Estimates from a network trained on simulations for materials that may not exist (not simulated directly)

| crystal | symmetry | case | functional | remark | result |
|---|---|---|---|---|---|
| MoN2 | P-6m2 | Pt on N's site | an ML model of the study of a defect (r²SCAN, against HSE06's band edges) | further charges may be stable | energy of formation of the defect with the Fermi energy at the gap centre, in the growth limit that favours it 5.86 eV |
| TlPt2Se3 | P-3m1 | substitutional N impurity at the Se site, growth conditions most conducive to defect formation | ML-r²SCAN with HSE06 band edges | further charges may be stable | defect formation energy with EF halfway between the VBM and CBM 3.18 eV |
| LiLaNiSn | F-43m | Mg on Li's site, in the growth that favours it most | ML-r²SCAN with HSE06 band edges | further charges may be stable | defect formation energy with EF halfway between the VBM and CBM 0.44 eV |
| CaAl2SiO6 | C2/c | interstitial Al, in the growth that favours it most | ML-r²SCAN with HSE06 band edges | further charges may be stable | defect formation energy with EF halfway between the VBM and CBM 1.62 eV |
| SrCa2Pb4S7 | P1 | Pb-on-Sr antisite defect, growth conditions most conducive to defect formation | ML-r²SCAN+rVV10 with HSE06 band edges | further charges may be stable | defect formation energy with EF halfway between the VBM and CBM -0.11 eV |
| Na2Sr3ThS6 | C2/m | S vacancy, in the growth that favours it most | ML-r²SCAN+rVV10 with HSE06 band edges | further charges may be stable | defect formation energy with EF halfway between the VBM and CBM -0.11 eV |
| magnesium hafnate | C2/c | substitutional N impurity at the O site, growth conditions most conducive to defect formation | ML-r²SCAN with HSE06 band edges | further charges may be stable | defect formation energy with EF halfway between the VBM and CBM 1.34 eV |
| Cu2HgSiSe2S2 | C2 | substitutional Rh impurity at the Cu site, growth conditions most conducive to defect formation | ML-r²SCAN+rVV10 with HSE06 band edges | further charges may be stable | defect formation energy with EF halfway between the VBM and CBM 2.13 eV |
| BaZn2O3 | Cmc21 | interstitial H | an ML model of the study of a defect (r²SCAN, against HSE06's band edges) | further charges may be stable | energy of formation of the defect with the Fermi energy at the gap centre, in the growth limit that favours it 0.39 eV |
| Ag2GeTeS2 | Imm2 | Ce on Ag's site | an ML model of the study of a defect (r²SCAN, against HSE06's band edges) | further charges may be stable | energy of formation of the defect with the Fermi energy at the gap centre, in the growth limit that favours it 1.93 eV |
| Bi2Te2S | R-3m | substitutional Sb impurity at the Te site, growth conditions most conducive to defect formation | ML-r²SCAN+rVV10 with HSE06 band edges | further charges may be stable | defect formation energy with EF halfway between the VBM and CBM 0.55 eV |
| Hf2N2S | P-3m1 | substitutional Nb impurity at the Hf site, growth conditions most conducive to defect formation | ML-r²SCAN with HSE06 band edges | further charges may be stable | defect formation energy with EF halfway between the VBM and CBM 0.54 eV |
| CaY2ZrO6 | R3 | substitutional Al impurity at the Zr site, growth conditions most conducive to defect formation | ML-r²SCAN with HSE06 band edges | further charges may be stable | defect formation energy with EF halfway between the VBM and CBM 0.80 eV |
| Ca2Hf3O8 | C2/m | interstitial Na | an ML model of the study of a defect (r²SCAN, against HSE06's band edges) | further charges may be stable | energy of formation of the defect with the Fermi energy at the gap centre, in the growth limit that favours it -0.88 eV |
| Si3P4 | P-43m | C on P's site, in the growth that favours it most | ML-r²SCAN with HSE06 band edges | further charges may be stable | defect formation energy with EF halfway between the VBM and CBM 2.09 eV |
| Ba2BiAlS5 | Cmc21 | substitutional Te impurity at the Bi site, growth conditions most conducive to defect formation | ML-r²SCAN+rVV10 with HSE06 band edges | further charges may be stable | defect formation energy with EF halfway between the VBM and CBM 0.77 eV |
| YSnNbO6 | P21/c | Y vacancy defect, growth conditions most conducive to defect formation | ML-r²SCAN with HSE06 band edges | further charges may be stable | defect formation energy with EF halfway between the VBM and CBM 3.47 eV |
| TmVSe4 | I41/a | vanadium-on-Tm antisite defect, growth conditions most conducive to defect formation | ML-r²SCAN with HSE06 band edges | further charges may be stable | defect formation energy with EF halfway between the VBM and CBM 1.09 eV |
| Ru2Ge3 | Pbcn | Sb on Ge's site, in the growth that favours it most | ML-r²SCAN with HSE06 band edges | further charges may be stable | defect formation energy with EF halfway between the VBM and CBM 0.71 eV |
| RbBSe3 | P21/c | substitutional Br impurity at the Se site, growth conditions most conducive to defect formation | ML-r²SCAN+rVV10 with HSE06 band edges | further charges may be stable | defect formation energy with EF halfway between the VBM and CBM 1.47 eV |
| Ca3Zr2O7 | P21/c | interstitial Ni | an ML model of the study of a defect (r²SCAN, against HSE06's band edges) | further charges may be stable | energy of formation of the defect with the Fermi energy at the gap centre, in the growth limit that favours it 2.16 eV |
| Cd2ZnS3 | Imm2 | Ag on Zn's site | an ML model of the study of a defect (r²SCAN, against HSE06's band edges, with one trapped carrier's self-interaction removed) | further charges may be stable | energy of formation of the defect with the Fermi energy at the gap centre, in the growth limit that favours it 0.57 eV |
| indium phosphide | F-43m | substitutional Zn impurity at the In site, growth conditions most conducive to defect formation | ML-r²SCAN+rVV10 with HSE06 band edges | further charges may be stable | defect formation energy with EF halfway between the VBM and CBM 0.23 eV |
| TbSF | P4/nmm | substitutional Cl impurity at the S site, growth conditions most conducive to defect formation | ML-r²SCAN with HSE06 band edges | further charges may be stable | defect formation energy with EF halfway between the VBM and CBM -1.11 eV |